The numbers that follow are not calculations or measurements: all are machine-learned estimates of what the specified method would give. Some random noise has been added.

With surrogate r²SCAN, the solute segregation energy (energy with the dopant at its preferred interface site less that with it in the semiconductor) for Bi on the Ge sublattice at the junction of Cr (bcc) and Ge(111) (remark: an idealized interface) is about -1.1 eV.
For the RhSn/Si(111) heterointerface hosting an extra Fe atom between lattice sites (remark: an idealized interface), the surrogate r²SCAN bulk-to-interface transfer energy (dopant energy at the best interface site minus that in the semiconductor) is -2.39 eV.
In surrogate r²SCAN, the interfacial segregation energy (energy at the preferred interface site, taking the semiconductor interior as zero) associated with YGe on SiGe(100) with an interstitial Na atom at the interface (remark: an idealized interface) is about -1.0 eV.
Here the segregation energy per atom (most stable interface position minus a position inside the semiconductor) for S at an interstitial site at the plane of contact between Sc$_2$Sb (relaxed from COD 8100587) and SiGe(100) (remark: an idealized interface) is given by surrogate r²SCAN as -5.1 eV.
For substitutional Bi at the Ti$_3$Cu$_4$/Si(100) interface (remark: an idealized interface), we find the surrogate r²SCAN dopant segregation energy (best interface site relative to the semiconductor interior, negative if the interface is preferred) to be about -1.2 eV.
Evaluating the dopant segregation energy (best interface site relative to the semiconductor interior, negative if the interface is preferred) for B on the Si sublattice at the Si(111) face beneath a layer of LaIr$_5$ (remark: an idealized interface) with surrogate r²SCAN gives about -0.54 eV.
Note that the surrogate r²SCAN segregation energy (dopant energy at the best interface site minus that inside the semiconductor) for Fe at an interstitial site at the Si(111) face beneath a layer of CaGe$_2$ (CaSi2 type) (remark: an idealized interface) is -1.13 eV.
Q: What is the surrogate r²SCAN dopant segregation energy (best interface site relative to the semiconductor interior, negative if the interface is preferred) for Ga occupying one Si site at an interface site in the amorphous TiO$_2$/Si(100) stack (remark: an idealized interface; a learned potential made the glass)? A: 0.0 eV.
Modelling a single vanadium interstitial at the interface of SiGe(110) with an overlayer of Yb (remark: an idealized interface) with surrogate r²SCAN, one finds that the minimum segregation energy (interface minus semiconductor interior, at the most favourable site) is -1.5 eV.
The surrogate r²SCAN functional places the segregation energy (final minus initial energy as the dopant leaves the semiconductor interior for the best interface site) for interstitial Ni located at the Ge(100)/amorphous Tm$_{0.9}$Zn$_{0.1}$O$_{1.45}$ boundary (remark: an idealized interface; a learned potential made the glass) at -1.8 eV.
Using surrogate r²SCAN, we find that the dopant segregation energy (best interface site relative to the semiconductor interior, negative if the interface is preferred) for Be on a host lattice site at the buried interface of amorphous Al$_{0.6}$Si$_{0.4}$O$_{1.7}$-covered Si(100) (remark: an idealized interface; a learned potential made the glass) is -1.4 eV.
The surrogate r²SCAN number for the dopant segregation energy of the Hf$_3$Si$_2$/Si(100) interface with Sn on a host lattice site (remark: an idealized interface) is -0.3 eV.
